## V<sub>4</sub>SiTe<sub>4</sub>S<sub>4</sub> (F-43m), N<sub>S</sub>
ML-HSE06 results
remark: further charges may be stable
ε(0/1−) − E<sub>v</sub>: 0.34 eV

## amorphous Si<sub>0.2</sub>Ti<sub>0.8</sub>O<sub>2</sub>/GaAs stack
ML-r2SCAN with hybrid band edges results
remark: a learned potential made the glass; this method failed a lab check
CBO (insulator relative to the semiconductor): 0.89 eV

## PaO<sub>2</sub>(OH)·3H<sub>2</sub>O (P-1)
ML-r2SCAN+rVV10 results
m<sub>h</sub>*: 4.9 mₑ

## YInW3O12 (C222)
ML-r2SCAN0 results
remark: without LO-TO splitting
highest Γ-point phonon frequency: 1061 cm^-1

## AlPSe<sub>4</sub> (I222), Co<sub>i</sub>
an ML model of the study of a defect (r2SCAN+rVV10, against HSE06's band edges, with one trapped carrier's self-interaction removed) results
remark: further charges may be stable
defect formation enthalpy at mid-gap E<sub>F</sub> under the growth conditions most favourable to the defect: 1.51 eV

## ZnS (zinc monosulfide) (P6<sub>3</sub>mc), V<sub>S</sub> migration, ion charge: -2, path: the easiest
ML-r2SCAN on a learned potential's paths results
diffusion energy barrier: 1.69 eV

## InGa<sub>3</sub>N<sub>4</sub> (P3m1), Si<sub>Ga</sub>
ML-DD-RSH-CAM results
remark: further charges may be stable
ε(1+/0) − E<sub>v</sub>: 2.14 eV

## GaAl<sub>3</sub>O<sub>6</sub> (R-3), Ni<sub>i</sub>
an ML model of the study of a defect (r2SCAN, against HSE06's band edges) results
remark: further charges may be stable
defect formation enthalpy at mid-gap E<sub>F</sub> under the growth conditions most favourable to the defect: 4.28 eV

## Rh(100)/1L BiOBr junction
ML-r2SCAN+rVV10 results
W<sub>ad</sub> (unrelaxed): 0.76 J m-2

## Ti<sub>6</sub>WC<sub>8</sub> (Fm-3m), (100) face
ML-r2SCAN results
specific surface energy: 1.65 J m-2

## Sr<sub>2</sub>GeO<sub>4</sub> (strontium orthogermanate) (I4/mmm), (112) face
ML-r2SCAN+rVV10 results
ionization potential (IP): 4.72 eV

## Ti<sub>5</sub>VW<sub>2</sub> (I4/mmm)
ML-r2SCAN results
plasma frequency ω<sub>p</sub>: 3.71 eV

## CoAl(110)/LaScO<sub>3</sub>(100) interface
ML-r2SCAN+rVV10 with HSE06 band edges results
n-type Schottky barrier: 2.26 eV

## CaSi<sub>2</sub> on a GaN(10-10) substrate
ML-r2SCAN with HSE06 band edges results
remark: this method failed a lab check
n-type Schottky barrier: 0.73 eV

## Bi<sub>3</sub>SbSe<sub>6</sub> (R3m)
ML-r2SCAN+rVV10 results
CBM effective mass: 0.206 mₑ

## Cs<sub>2</sub>OsBr<sub>2</sub>Cl<sub>4</sub> (I4/mmm)
ML-r2SCAN+rVV10 results
CBM effective mass: 11.3 mₑ